Estimated by a model fitted to DFT

Within ML-DFT-HSE06, the F_O–Cu_i center in monoclinic HfO2 is found to have an Eb (F_O′ + Cu_i′ -> (F_O–Cu_i)′′, positive = bound) of 1.06 eV.
The Y_Ga–N_i center in wurtzite GaN was studied in estimated DFT-HSE06, where its Eb (Fermi level in the middle of the gap, positive = bound) equals 0.03 eV.